Estimates, from a fitted model

Table. ML-estimated coefficient of thermal conductivity [W m⁻¹ K⁻¹].
GdKSe2 (Pmn21): 2.2
Pb3Sc: 22
CaIn2Mg2O6: 5.1
Al2F7Li: 6.4
Zn(YO2)2: 6.1
Na8S6Ti: 1.6
CuTaSeO: 3.0
Ca1.008Mg0.984Fe0.005Mn0.003C1.92Te0.08O6: 5.0
In0.973Ge0.85Si0.15 (Fm-3m): 15
PSbSe2: 1.1
AlCoI7La3: 0.56
Zn0.4Mg0.6Se: 3.8
CoP5Zr2: 9
DyLiTe2: 1.4
Li2O11Ta4: 3.7
Tm2GeO5: 3.8
In1.26Ga0.74Se3: 1.1
Al0.67In0.33As: 8
Li2CdSiSe4: 1.7
PS3Si: 3.6
H2O2Sr (P-3m1): 8
CrO2Rb: 3.7
TbTe1.8525Se0.0975: 12
Cd0.6Ca0.4S: 2.2
LiBiSeO: 1.1
B4Bi2S10SeSr2: 0.77
Cs2Se3Si: 0.64
BaBiFS3Sr: 0.78
S10Sb4SnSr2 (P42/mbc): 0.66
Ga5O12Sc3 (Ia-3d): 8.0
Tm2Te3: 1.5
Sn0.07Ge0.93O: 2.5